Approximate values from a learned model for possibly hypothetical materials:

formula & space group & theory & elastic shear modulus [GPa] \\
\hline
Ba5CaSb4 & P-4m2 & ML-r2SCAN+rVV10 & 12.0 \\
Mg3Au4In2 & C2/m & ML-r2SCAN & 21.8 \\